These calculated values have been blurred a little, so none is exact

zinc-blende SiGe (F-43m), first-neighbour pair formed by As substituting for Si and the V_Si defect, an ordered alloy by approximate HSE06 (remark: As_Si–v_Si(0) can rearrange into a lower defect; As_Si–v_Si(-1) can rearrange into a lower defect) -> CBM-referenced depth of ε(0/-1) 0.9 eV
Ga2O3 (C2/m), diffusing Ag interstitials carrying total charge +1, β-phase by approximate r2SCAN -> energy barrier for diffusion (excluding formation) (along [0 1 0]) 0.69 eV
o-HfO2 (Pca21), extra H atom between lattice sites next to the La_Hf substitutional defect by approximate HSE06 -> binding energy with pair and constituents neutral 5.04 eV
monoclinic ZrO2 (P21/c), La_Zr-H_i pair by approximate HSE06 (remark: the host may rearrange around La_Zr–H_i(+2)) -> ε(+2/+1) referenced to the valence band edge 1.07 eV
β-Si3N4, O_i interstitial beside Hf replacing a Si atom by approximate HSE06 -> binding energy with pair and constituents neutral 0.49 eV
bulk hexagonal BN, interstitially diffusing S in charge state -2 by approximate r2SCAN -> migration barrier (within the (0 0 1) plane) 0.6 eV
bulk 2H-MoS2, nearest-neighbour configuration of the C_S substitutional defect and substitutional Nb on the Mo site by approximate HSE06 -> pair binding energy at total charge -1 0.09 eV
diamond cubic Si (Fd-3m), interstitial lithium beside gold substituting for silicon by approximate HSE06 -> pair binding energy at total charge 0 1.17 eV
corundum (Al2O3), F on O's site next to Y on Al's site by approximate HSE06 (remark: some electrons of F_O–Y_Al(-2) may be the host's own) -> position of the -1/-2 level above the VBM 8.1 eV
anatase TiO2, Mg on Ti's site by approximate HSE06 -> transition level above valence band (0/-2) 1.07 eV
SiC, +1 state of interstitial Cr atoms, 4H, unpaired electrons: 1 by approximate r2SCAN (remark: If the spin changes on the way, to 3 unpaired electrons, the barrier in r2SCAN could be as low as 3.01 eV; If the spin changes on the way, to 3 unpaired electrons, the barrier in HSE06 could be as low as 3.01 eV; If the spin changes on the way, to 5 unpaired electrons, the barrier in r2SCAN in the smaller cell could be as low as 3.12 eV) -> migration barrier (within the (0 0 1) plane) 2.63 eV
zinc-blende GaAs (F-43m), O substituting for As next to Si replacing an As atom by approximate HSE06 (remark: the host may rearrange around O_As–Si_As(-2); the host may rearrange around O_As(-1)) -> binding energy (positive if they attract) (O_As(-1) + Si_As(-1) → O_As–Si_As(-2)) 0.13 eV